Machine-learning estimates, not calculations

According to ML-predicted DFT-r2SCAN, interstitial zinc diffusion in monoclinic zirconia (doubly positive) has a migration barrier of 2.16 eV.

At the ML-DFT-r2SCAN level, interstitial copper diffusion in ZnO (zinc oxide) (doubly positive) shows a migration barrier of 0.53 eV.

According to estimated DFT-HSE06, interstitial copper diffusion in α-quartz silica (doubly positive) has a migration barrier of 0.12 eV.

At the surrogate DFT-HSE06 level, a boron substitutional on hafnium complexed with a cadmium substitutional on hafnium in monoclinic hafnium oxide shows a binding energy E<sub>b</sub> for E<sub>F</sub> at midgap (energy released on pairing) of 0.11 eV.

At the estimated DFT-r2SCAN level, diffusion of the C<sub>O</sub>-V<sub>O</sub> complex in bixbyite indium oxide (doubly negative) shows a migration barrier of 2.6 eV.

According to surrogate DFT-HSE06, a chlorine substitutional on carbon complexed with a chlorine substitutional on carbon in beta-silicon carbide has a binding energy E<sub>b</sub> for Cl<sub>C</sub><sup>•</sup> + Cl<sub>C</sub><sup>•</sup> + e⁻ -> (Cl<sub>C</sub>-Cl<sub>C</sub>)<sup>•</sup> (energy released on pairing) of 0.45 eV.

At the ML-estimated DFT-HSE06 level, Be on Hf's site next to Y on Hf's site in HfZrO4 (space group Pc) (an ordered alloy) (remark: shallow levels aren't counted) shows a transition level ε(0/+1) measured from the VBM of 0.79 eV.

At the estimated DFT-HSE06 level, a phosphorus substitutional on germanium complexed with an interstitial cobalt atom in quartz-type germanium dioxide shows a binding energy E<sub>b</sub> for neutral pair from neutral constituents (energy released on pairing) of 2.23 eV.